* Ba3 Cr3 Mg9 N16 W1 [P-4], for T = 300 K: ML-DFT (r2SCAN) heat-capacity-weighted relative anharmonic linewidth (% of phonon frequency) 1.40
* Cs1 Ge1 S4 Sc1 [P212121], for T = 300 K: ML-r2SCAN+rVV10 heat-capacity-weighted relative anharmonic linewidth (% of phonon frequency) 2.63